{"compound": "amorphous Si86Sr9Ta5 oxide", "method": "ML-DFT-HSE06", "remark": "a learned potential made the glass", "predicted E_g including tail states [eV]": 5.41}
{"compound": "amorphous Ga18Se16S66", "method": "ML-DFT-HSE06", "remark": "a learned potential made the glass", "predicted E_gap (excl. tail states) [eV]": 2.16}